At the ML-HSE level, the Cl_S defect in KNbS5 (P2_1/c, no. 14) (remark: further charges may be stable) shows an acceptor ionization energy (0/−1) of 0.83 eV.
According to ML-r2SCAN+rVV10 with HSE06 band edges, the Li_Ca defect in Ca3AsCl3 (Pm-3m, no. 221) (remark: further charges may be stable) has an acceptor ionization energy (0/−1) of 0.54 eV.